Task: estimate the ML-r2SCAN+rVV10 result for Hg4ZnTe5 (R3m) (remark: without LO-TO splitting).
Answer: ω_max(Γ) 174 cm⁻¹

Task: estimate the ML-r2SCAN+rVV10 result for amorphous Zr41Al33Ta26 oxide (remark: a learned potential made the glass).
Answer: ΔEf -3.35 eV atom⁻¹

Q: What does ML-r2SCAN give for NbRu6Ga5 (Cmmm)?
A: The formation enthalpy is -0.44 eV atom⁻¹.

Q: What does ML-r2SCAN+rVV10 give for a La5NSe4(110) slab (No. 139)?
A: The vacuum work function is 2.24 eV.